Task: estimate the ML-DFT (r2SCAN) result for CaMgBe4P4 [I-4m2].
Answer: incompressibility 81 GPa

Q: What does ML-DFT (r2SCAN) give for amorphous (GeO2)0.925(Ta2O5)0.075 (remark: a learned potential made the glass)?
A: The formation energy E_f is -2.25 eV per atom.

Task: estimate the ML-DFT (r2SCAN) result for ScNiSi on 4H-SiC(0001).
Answer: interfacial energy γ 1.74 J/m2

Task: estimate the ML-r²SCAN+rVV10 result for the CoSi2(110)/1L-SnSe contact.
Answer: work of adhesion W_adh for rigid separation 1.60 J/m2

Q: What does ML-DFT (r2SCAN) give for the (10-1) surface of Ta9MnFeCo4W15 [C2/m]?
A: The γ_surf is 3.32 J/m2.

Q: What does ML-r²SCAN+rVV10 give for the (100) Ca2ZnTe2S surface [Cmc21]?
A: The γ_surf is 0.47 J/m2.

Task: estimate the ML-DFT (r2SCAN) result for KScF4 [Cmcm].
Answer: incompressibility 37.9 GPa

Task: estimate the ML-DFT (r2SCAN) result for PtP3 [Im-3].
Answer: electron-phonon resistivity at 300 K 98 uOhm cm

Q: What does ML-r²SCAN+rVV10 give for Cu5Ge10C6F6 [Cm]?
A: The estimated bandgap energy is 0.00 eV.

Task: estimate the ML-DFT (r2SCAN) result for amorphous (Ga2O3)0.312(Sc2O3)0.25(SiO2)0.438 (remark: a learned potential made the glass).
Answer: static relative permittivity 10.8

Task: estimate the ML-r²SCAN with HSE06's shift result for amorphous In40Al40Y20 oxide (remark: a learned potential made the glass; this method failed a lab check).
Answer: estimated Tauc band gap 3.51 eV

Task: estimate the ML-r²SCAN+rVV10 result for the (110) Sb3GeSe6 surface [Cmc21].
Answer: γ_surf 0.21 J/m2